Predictions of a model fitted to DFT for materials that may not exist (not calculations):

Cu2CdSiSe2S2 (No. 5), (100) surface plane
functional: ML-DFT (r2SCAN)
ionization potential: 5.02 eV

F-43m InAs(110) on Cc Cu2SnS3(010)
functional: ML-r²SCAN+rVV10
remark: this method failed a lab check
work of separation: 0.90 J/m²

Mg4Ru (No. 166), (10-17) surface plane
functional: ML-DFT (r2SCAN)
surface energy: 0.91 J/m²

non-crystalline In–Ge–Se (8 at.% In, 18 at.% Ge and 74 at.% Se)
functional: ML-r²SCAN with HSE06's shift
remark: a learned potential made the glass; this method failed a lab check
predicted Tauc gap: 1.62 eV

Ag3SbS (No. 15)
functional: ML-DFT (r2SCAN)
plasma frequency: 1.68 eV

HgMo6S8 (No. 148)
functional: ML-hybrid DFT (HSE06)
predicted band gap: 0.00 eV

hexagonal TaB2(10-12)/SnSe(111) [Cmcm] contact
functional: ML-r²SCAN+rVV10 with HSE06 band edges
remark: this method failed a lab check
electron barrier: 0.04 eV

P63/mmc Li3As(0001) on Ia-3 Pr2O3(100)
functional: ML-r²SCAN+rVV10 with HSE06 band edges
remark: 4f levels left out
valence offset (film less substrate): 3.20 eV

Zr (zirconium) (No. 194), In at infinite dilution
functional: ML-DFT (r2SCAN)
heat of solution from its element: -0.91 eV

rock-salt HoS(100)/trigonal BaZnO2(10-12) stack, lattice match 2
functional: ML-r²SCAN+rVV10
remark: this method failed a lab check
work of separation: 1.76 J/m²

LiAg3 (No. 221)
functional: ML-DFT (r2SCAN)
bulk modulus: 77 GPa

non-crystalline Ga–Ge–Te–S (5 at.% Ga, 4 at.% Ge, 70 at.% Te and 21 at.% S)
functional: ML-r²SCAN+D3
remark: a learned potential made the glass
predicted gap without tail states: 0.98 eV

ML WS2 covered by a-Tm0.9La0.1O1.5
functional: ML-r²SCAN with hybrid band edges
remark: a learned potential made the glass; this method failed a lab check; 4f levels left out
electron barrier: 3.04 eV

RbAcTe2 (No. 166)
functional: ML-r²SCAN+rVV10
mean electron effective mass: 0.50 electron masses

YAsS3 (No. 52)
functional: ML-DFT (r2SCAN)
electronic permittivity: 7.09

CrCoPb4O6F2 (Pm)
functional: ML-r²SCAN+U
remark: without LO-TO splitting
highest zone-center phonon frequency: 708 cm⁻¹